Machine-learning estimates for known or invented materials (not calculations).

We ran an ML model of a dielectric-dependent hybrid + SOC on the junction between β-Al$_{1.25}$In$_{0.5}$Ga$_{0.25}$O$_{3}$ and β-Ga$_{2}$O$_{3}$, (−201) orientation, at the in-plane lattice constant of β-Al$_{0.25}$Ga$_{1.75}$O$_{3}$ (remark: this method failed a lab check) and found that its valence band offset (first layer relative to the second layer) is 0.12 eV.